According to ML-DFT-r2SCAN, C15H15Hf [P63/m] (temperature: 300) has a directionally averaged lattice thermal conductivity κ_l at 300 K for a monoisotopic composition (Peierls–Boltzmann equation, r2SCAN) of 1.43 W/m-K. According to ML-r2SCAN, quasi-harmonic to first order, Sr₂C₂As [C2/c, #15] has a r²SCAN orientation-averaged coefficient of linear thermal expansion at 300 K of 12.9 ppm/K. At the ML-DFT-r2SCAN level, non-crystalline W₀.₄₅Zr₀.₂₉Ba₀.₂₆Ox (remark: a learned potential made the glass) shows a dielectric constant κ (static) of 12.8. At the ML-r2SCAN+rVV10 level, TlSe₂F₃ [C2/c, #15] shows a m_e* of 0.79 m_e. According to ML-r2SCAN+U, SrAs₄O₁₂ [C2/c, #15] has a m_e* of 0.61 m_e. At the ML-DFT-r2SCAN level, the (110) facet of Zn₄SiN₄ [I4̄, #82] shows an IP of 4.87 eV. At the ML-RPBE level, the (10-11) surface of Ta3Ni13B2 [P6/mmm] shows an E_ad of N using RPBE of -0.84 eV. According to ML-DFT-r2SCAN, Ag₂ScY [I4₁md, #109] has an ω_p of 4.01 eV. According to ML-HSE06+SOC, In0.125Al0.875As/AlAs0.6875P0.3125 on GaAs(001) (remark: this method failed a lab check) has a barrier height for holes going from In₀.₁₂₅Al₀.₈₇₅As to AlAs₀.₆₈₇₅P₀.₃₁₂₅ of 0.25 eV. At the ML-r2SCAN+rVV10 with HSE06 band edges level, Ag_Ti in TiBa₂S₄ [Pnma, #62] (at the chemical potential limit most favorable to the defect) (remark: further charges may be stable) shows a formation energy with the Fermi level at midgap of 1.27 eV. According to ML-DFT-r2SCAN, La₂SiO₃Se₂ [I4/m, #87] has a K_0 of 83 GPa. According to ML-DFT-r2SCAN, Ni alloyed with Mo (T = 550 K) has a ΔG_seg (bulk → GB) of -0.28 eV. At the ML-DFT-r2SCAN level, non-crystalline Y-Si-O-N (cation ratio Y:Si = 63:37, N/(N+O) = 0.37) (remark: a learned potential made the glass) shows a formation energy of -2.73 eV atom⁻¹. According to ML-r2SCAN+rVV10, Mo(110) on TiO2-ended BaTiO3(001) (cubic perovskite structure) (remark: this method failed a lab check) has a work of separation of 2.52 J m-2. At the ML-DFT-r2SCAN level, LaCaB₁₂ [P4/mmm, #123] shows an estimated E_gap of 0.00 eV. According to ML-DFT-r2SCAN, the (201) facet of AgZn₂Zr₂ [P4/mbm, #127] has a work function φ of 4.07 eV. At the ML-DFT-r2SCAN level, BeLi₂O₂ [Ibam, #72] shows a m_h of 2.21 m_e. At the ML-r2SCAN+rVV10 level, magnesium indium sulfide [R3̄m, #166] (absolute temperature 300 K) shows a κ_L (isotopically pure) of 9.8 W/m-K. According to ML-HSE06+SOC, Si0.125Ge0.875/In0.0625Al0.6875Ga0.25As0.0625P0.75Sb0.1875 on Si0.5Ge0.5(001) (remark: this method failed a lab check) has a barrier height for holes going from Si₀.₁₂₅Ge₀.₈₇₅ to In₀.₀₆₂₅Al₀.₆₈₇₅Ga₀.₂₅As₀.₀₆₂₅P₀.₇₅Sb₀.₁₈₇₅ of 0.85 eV. At the ML-DFT-HSE06 level, BeHg3Al4Sb4Te4 [Pm] shows an estimated E_gap of 1.35 eV. At the ML-HSE06+SOC level, an In₀.₅Ga₀.₅As₀.₉₃₇₅Sb₀.₀₆₂₅/aluminum arsenide heterostructure on GaAs(001) (remark: this method failed a lab check) shows a barrier height for electrons going from In₀.₅Ga₀.₅As₀.₉₃₇₅Sb₀.₀₆₂₅ to AlAs of 0.49 eV. At the ML-DFT-r2SCAN level, a crystalline Cr₃VN₄ gate on alumina, with 2 O/nm² at the interface (remark: a learned potential made the glass) shows a work of separation W_sep without relaxation of 2.28 J m-2. According to ML-DFT-r2SCAN, Al₂Ga₃Zn₅As₅S₅ [Pmm2, #25] has a K_0 of 73 GPa. At the ML-DFT-r2SCAN level, Ga₃MnPd₂ [C2/c, #15] shows a K_0 of 123 GPa. At the ML-HSE06+SOC level, a silicon/GaSb₀.₅As₀.₅ heterostructure on GaAs(001) (remark: this method failed a lab check) shows a barrier height for holes going from Si to GaAs₀.₅Sb₀.₅ of -0.69 eV. According to ML-r2SCAN+rVV10 with HSE06 band edges, La on Hg's site in Hg3ZnS4 [P-43m] (in the growth that favours it most) (remark: further charges may be stable) has a formation energy with the Fermi level at midgap of 0.84 eV. According to ML-DFT-r2SCAN, Au2Al [Pnma] has a direction-averaged coefficient of linear thermal expansion (CLTE) at 300 K of 17.0 ppm/K. According to ML-DFT-r2SCAN, the (001) facet of Sn₂Ag₂Ba₃ [C2/m, #12] has a meta-GGA (r2SCAN) adsorption energy for *H of -0.28 eV. According to ML-r2SCAN+U, the (001) facet of Ba₂NiSe₃O₉ [P1̄, #2] (from the bulk band edges) has an IP of 5.79 eV. According to ML-r2SCAN with HSE06's shift, non-crystalline Ta₀.₅₅La₀.₂₉Al₀.₁₆Ox (remark: a learned potential made the glass; this method failed a lab check) has an estimated optical band gap E_g from the Tauc plot of 4.97 eV. According to ML-DFT-HSE06, Ba₃O₅H₄ [P3̄m1, #164] has an estimated E_gap of 4.91 eV. At the ML-r2SCAN+rVV10 with HSE06 band edges level, a titanium nitride (001) coating on rock salt-structured lithium chloride (001) shows an n-type barrier height of 2.56 eV.